TiHf2Sr3O9 (P-3m1), 300 K by ML-DFT (r2SCAN) -> median τ of heat-carrying phonons 1.27 ps
PtCuPS2 (Cmc21), 300 K by ML-DFT (r2SCAN) -> median τ of heat-carrying phonons 54 ps
Sc2Ca2O5 (P21/m), 300 K by ML-DFT (r2SCAN) -> median τ of heat-carrying phonons 5.0 ps
BaSbF7 (P-1), 300 K by ML-DFT (r2SCAN) -> median τ of heat-carrying phonons 2.48 ps